Neural-network predictions for materials that may not exist (not calculations):

* triclinic AlC3N2H6S in P-1: ML-r2SCAN+rVV10 specific isochoric heat capacity c_v at T = 298 K 1.07 J/g·K
* H4Zr2Si3O12 in R-3c: ML-r2SCAN meta-GGA specific isochoric heat capacity c_v at T = 298 K 0.705 J/g·K
* monoclinic Am4Cd3CuO10 in P21/c: ML-r2SCAN meta-GGA specific isochoric heat capacity c_v at T = 298 K 0.269 J/g·K
* trigonal AsMnO6Sb in P-31c: ML-r2SCAN+U specific isochoric heat capacity c_v at T = 298 K 0.462 J/g·K